# Output of a DFT surrogate for possibly hypothetical materials (not simulated directly)

## interface of Y0.5Bi0.5ScO3 with K0.5Ag0.5NbO3, pseudomorphic on SrTiO3(001)
an ML model of a dielectric-dependent hybrid + spin-orbit coupling results
remark: this method failed a lab check
hole barrier from Y0.5Bi0.5ScO3 into K0.5Ag0.5NbO3: 0.58 eV

## amorphous Ta79Mg11Hf10 oxide
ML-r2SCAN+rVV10 results
remark: a learned potential made the glass
E_form: -3.10 eV per atom

## Ru2MgLa6 (space group C2/m, no. 12)
ML-r²SCAN results
bulk modulus B0: 32.7 GPa

## Zr3GeO8 (space group P2, no. 3), V_{Ge} center, under the most favorable growth conditions for the defect
ML-r2SCAN with HSE06 band edges results
remark: further charges may be stable
defect formation energy with EF halfway between the VBM and CBM: 3.25 eV

## Mn2Be3Cu27Pt3 (space group P-1)
ML-r²SCAN results
estimated energy band gap: 0.00 eV

## Li4O (space group P2_1/m, no. 11)
ML-HSE results
estimated energy band gap: 0.00 eV

## enargite-type copper selenophosphate (010)/orthorhombic zinc chloride (010) heterojunction
ML-r2SCAN+rVV10 with HSE06 band edges results
hole barrier from Cu3PSe4 into ZnCl2: 3.00 eV

## Ag2Sc2GeO6 (space group C2/m)
ML-r²SCAN results
remark: without LO-TO splitting
highest-frequency Γ mode without LO–TO splitting: 667 cm⁻¹

## TlV/a-HfSiO4 interface
ML-r²SCAN results
remark: a learned potential made the glass
work of adhesion Wad for rigid separation: 0.31 J m-2

## interface of In0.25Ga0.75As0.6875Sb0.3125 with In0.9375Al0.0625As0.5P0.5, pseudomorphic on InP0.9375Sb0.0625(110)
ML-HSE06 + spin-orbit coupling results
remark: this method failed a lab check
electron barrier from In0.25Ga0.75As0.6875Sb0.3125 into In0.9375Al0.0625As0.5P0.5: 0.02 eV

## Al2Ba3O5S (space group P2_1/m, no. 11), O vacancy (V_{O}) diffusion, ion charge: -2, path: the easiest
ML-HSE06 on a learned potential's paths results
barrier height for migration: 0.57 eV

## non-crystalline Al-Zr-O-N (cation ratio Al:Zr = 87:13, N/(N+O) = 0.5)
ML-r2SCAN with HSE06's shift results
remark: a learned potential made the glass; this method failed a lab check
estimated Tauc-plot optical bandgap: 3.91 eV

## PtSe2S6 (space group C2/m)
ML-r2SCAN+rVV10 results
me*: 0.59 m₀

## crystalline AlTa/a-ZrO2 interface, with 4.5 interfacial O atoms per nm²
ML-r²SCAN results
remark: a learned potential made the glass; this method failed a lab check
Φm,eff: 3.75 eV

## trigonal zirconium ditelluride (0001) with a cubic titanium nitride (100) overlayer
ML-r2SCAN+rVV10 results
remark: this method failed a lab check
work of separation (WoS): 0.87 J m-2

## columbite-type magnesium niobate (100)/tetragonal BST50(110) [perovskite (100)] heterojunction
ML-r2SCAN+rVV10 with HSE06 band edges results
hole barrier from MgNb2O6 into BaSrTi2O6: -1.00 eV